These notes report only estimates from a machine-learned model of what the named methods would give, not calculations or measurements. Some random noise has been added.

For the Al3Sc(111)/C54-type TiSi2(111) interface after the addition of 0.45 ML of B (remark: this method has passed no lab check, and failed one on pairs that react), the ML-predicted r2SCAN+rVV10 relaxed separation work is 1.99 J/m2.
We consider OsB2(210) (ruthenium diboride structure) coated with Sn(100), with O at a coverage of 0.83 ML at the boundary (remark: not checked against measurements), for which the ML-predicted r2SCAN work of separation is about 1.5 J/m².
Entry for a film of Al(001) on HfSi2(111) (C49 structure) with O at an areal density of 9.2 nm^-2 at the interface (remark: not checked against measurements): ML-predicted r2SCAN work of separation = 0.72 J/m2.
The value we adopt for the ML-predicted r2SCAN+rVV10 relaxed work of separation (impurity left on the energetically preferred surface) of TaN-ended Ta2N(-12-11) (ε-Fe2N structure) coated with In(101), with O at 1/3 monolayer coverage at the boundary (remark: this method has passed no lab check, and failed one on pairs that react) is about 1.5 J/m².
